Approximate values: calculated results with some random noise added.

At the approximate LDA (VASP, on a learned potential's structure, mesh ang: 32) level, the segregation energy per defect for the Ru grain boundary on (11$\bar{2}$2) with interstitial hole 1 occupied by S is about -0.9 eV.
The segregation energy per defect obtained with approximate r²SCAN for the O-doped Cu Σ27(115) grain boundary (interstitial site 1) is about -0.95 eV.
As for the W Σ3(111) GB with S substituting for W at the tight site in a 2× supercell, the segregation energy per defect with approximate r2SCAN (Ansatz, on a learned potential's structure, mesh ang: 24) comes out at about -2.3 eV.
Note on a Σ11(113) grain boundary in Mo with C in hole 1 and its roomy atom taken out: segregation energy per defect with approximate r²SCAN is -1.33 eV.
